Estimated by a model fitted to DFT

compound  functional  remark  work of separation [J/m²]
Cd(0001)/OsO2(110) (rutile type) interface  ML-predicted r²SCAN+rVV10  this method has passed no lab check, and failed one on pairs that react  1.3
cubic NiMnSb(100)/orthorhombic LaOS(201) stack  ML-predicted r²SCAN+rVV10  this method failed a lab check: work of separation  1.9
I4/mmm In(101) on F-43m GaN(110)  ML-predicted r²SCAN+rVV10  this method failed a lab check: work of separation  1.3
trigonal BaMg2As2(0001)/orthorhombic Bi2S3(100) stack  ML-predicted r²SCAN+rVV10  -  0.5
hexagonal WB2(0001)/C15 LuIr2(111) stack  ML-predicted r²SCAN+rVV10  -  5.9
rhombohedral ScBO3(10-11)/tetragonal K2PtCl4(201) stack  ML-predicted r²SCAN+rVV10  -  0.5
orthorhombic Ni3B(001)/tetragonal Ta2Se(001) stack  ML-predicted r²SCAN+rVV10  -  1.5
bcc Ta(110)/trigonal CaMg2As2(0001) stack  ML-predicted r²SCAN+rVV10  this method failed a lab check: work of separation  1.6
P6/mmm SrPd5(11-21) on P63/mmc AlTi4N3(0001)  ML-predicted r²SCAN+rVV10  -  4.4
P-3m1 Sb2Te(0001) on P63mc CdSe(0001)B  ML-predicted r²SCAN+rVV10  this method failed a lab check: work of separation  0.4
hexagonal WC(11-20)/fcc Pd(100) stack  ML-predicted r²SCAN+rVV10  -  5
orthorhombic PdGe(111)/AlB2-type ThNi2(0001) stack  ML-predicted r²SCAN+rVV10  -  3.6
orthorhombic Fe3Al2Si4(001)/tetragonal Sn(100) stack  ML-predicted r²SCAN+rVV10  -  2.2
I41md NbP(001) on Pm-3n Nb3Ge(100)  ML-predicted r²SCAN+rVV10  -  4.4
fcc Rh(111)/cubic GaAs(110) stack  ML-predicted r²SCAN+rVV10  this method failed a lab check: work of separation  2.6
fcc Cu(110)/rhombohedral Bi2Te3(0001) stack  ML-predicted r²SCAN+rVV10  this method failed a lab check: work of separation  1.1
Fm-3m Co2MnSi(110) on Im-3m Li(110)  ML-predicted r²SCAN+rVV10  -  2.1
kagome CoSn(0001)/cubic SnTe(111) stack  ML-predicted r²SCAN+rVV10  this method failed a lab check: work of separation  1.3
hexagonal Ti2InN(0001)/rhombohedral RbYS2(0001) stack  ML-predicted r²SCAN+rVV10  this method failed a lab check: work of separation  0.3
R-3m MgAl2Se4(0001) on R-3m AgScO2(01-12)  ML-predicted r²SCAN+rVV10  -  0.4
trigonal Rb2PtC2(10-10)/hexagonal LiO(0001) stack  ML-predicted r²SCAN+rVV10  -  1.2
Pm-3m VTc(110) on Pnma TiSi(110)  ML-predicted r²SCAN+rVV10  -  4.3
cubic Nb3Sn(111)/cubic TiRu(111) stack  ML-predicted r²SCAN+rVV10  -  5.4
cubic Fe(110)/α-Mg3Sb2(0001) stack  ML-predicted r²SCAN+rVV10  this method failed a lab check: work of separation  1.8
cubic Ni3Ge(100)/tetragonal Y2BiO2(001) stack  ML-predicted r²SCAN+rVV10  -  3.3
hexagonal Tc(10-10)/rock-salt MgO(100) stack  ML-predicted r²SCAN+rVV10  this method failed a lab check: work of separation  1.1
P63/mmc TaS2(0001) on P63/mmc Ti3Al(10-10)  ML-predicted r²SCAN+rVV10  -  3
monoclinic MoO2(10-1)/tetragonal Li2CN2(101) stack  ML-predicted r²SCAN+rVV10  this method failed a lab check: work of separation  1
tetragonal CaO2(001)/orthorhombic CaBr2(110) stack  ML-predicted r²SCAN+rVV10  -  0.2
hexagonal Zr5Si3(10-10)/hexagonal Hf3Al3C5(0001) stack  ML-predicted r²SCAN+rVV10  -  3
L12 VIr3(100)/cubic Cu3Au(100) stack  ML-predicted r²SCAN+rVV10  -  5.6
TaN(10-10) [P-6m2]/tetragonal NbPd3(101) stack  ML-predicted r²SCAN+rVV10  -  3.3